Formula & Symmetry & Theory & Remark & Result \\
\hline
Bi5Ca8Se & P-6m2 & ML-HSE06 hybrid DFT & - & estimated band gap 0.00 eV \\
CoZn13/SiGe(110) metal-semiconductor junction & - & ML-r2SCAN with HSE06 band edges & this method failed a lab check & electron barrier 0.76 eV \\